Estimated by a model fitted to DFT

formula, method, remark, interfacial work of separation [J/m2]
hexagonal Mg (10-11) on L12 VRh3 (100), ML-predicted r2SCAN+rVV10, -, 3.2
P4/mmm TaRu(110) on I41/a BaMoO4(101), ML-predicted r2SCAN+rVV10, this method failed a lab check: work of separation, 1.3
hexagonal MgB2 (10-11) on orthorhombic K2PtS2 (011), ML-predicted r2SCAN+rVV10, this method failed a lab check: work of separation, 0.6
MgCu2-type ZrW2 (110) on hexagonal Ti (10-11), ML-predicted r2SCAN+rVV10, -, 5
rhombohedral RbTmS2 (0001) on cubic InP (111)A, ML-predicted r2SCAN+rVV10, -, 0.3
P21/m V2O5(001) on Pmn21 Cu2ZnSiS4(010), ML-predicted r2SCAN+rVV10, -, 0.6
Fm-3m NbC(100) on R-3m SrZrN2(10-14), ML-predicted r2SCAN+rVV10, this method failed a lab check: work of separation, 1.1
P4/nmm ZrS(001) on R-3 MgPdF6(01-12), ML-predicted r2SCAN+rVV10, this method failed a lab check: work of separation, 2.9